UK₂As₂O₉ in Pmmn, #59, U vacancy (V_U) diffusion, ion charge: 2, path: the easiest / ML-r2SCAN on a learned potential's paths / activation energy for migration: 2.45 eV
amorphous Si52Ti29Al19 oxynitride with 37% N / ML-HSE (remark: a learned potential made the glass) / estimated Eg (with band tails): 3.03 eV
GeO₂ (110) (rutile structure) covered by Au (001) / ML-r2SCAN+rVV10 with HSE06 band edges / n-type barrier height: 0.50 eV
Mg6Te5S in C2/m, (110) surface, from the bulk band edges / ML-HSE / E_vac − E_VBM: 5.50 eV
Mo₃IrO₁₂ in P1, #1 / ML-r2SCAN+U / G-modulus: 35.2 GPa
TmY₂Sr₂RbI₂O₁₄ in P2₁, #4 / ML-r²SCAN / ε∞ (r2SCAN): 3.59
Mg₆₆Cu₁₅B₁₉ amorphous alloy / ML-r²SCAN (remark: a learned potential made the glass; the modulus is about 15% above a fully relaxed glass's) / Young's modulus: 52.7 GPa
NaIn5Se8 in P-42m, Se on In's site / ML-HSE (remark: further charges may be stable) / (+1/0) donor level above the valence band: 0.61 eV
MnBe₂CuS₄ in R-3m, #166 / ML-r²SCAN / bulk modulus B: 87 GPa
a-Ge₁₂Si₈As₁₈Se₆₂ / ML-HSE (remark: a learned potential made the glass) / estimated band gap (tail states excluded): 2.39 eV
a-(CaO)₀.₈₈(GeO₂)₀.₁₂ / ML-r2SCAN+rVV10 (remark: a learned potential made the glass) / volumetric mass density: 3.21 g/cm³
InAsSb (12.5% Sb)/AlSb heterostructure, (001) orientation, at the in-plane lattice constant of In₀.₁₂₅Al₀.₈₇₅Sb / ML-HSE06 with spin–orbit coupling (remark: this method failed a lab check) / valence band offset ΔEv (positive if lower in AlSb): 0.00 eV
cubic LaMg (100)/hexagonal WC (10-10) junction / ML-r2SCAN+rVV10 (remark: this method failed a lab check) / interface separation energy: 3.33 J/m2
film of ZrNi₃ on α-Ga₂O₃ (0001) / ML-r2SCAN with HSE06 band edges (remark: this method failed a lab check) / n-type barrier height: 0.32 eV
a-(Al₂O₃)₀.₄₁₁(Ga₂O₃)₀.₂₀₂(SiO₂)₀.₃₂₃(SnO₂)₀.₀₆₅ / ML-r²SCAN (remark: a learned potential made the glass) / static relative permittivity: 8.3
Rb3IrF6 in C2/m / ML-r²SCAN / effective mass of holes: 38 m_e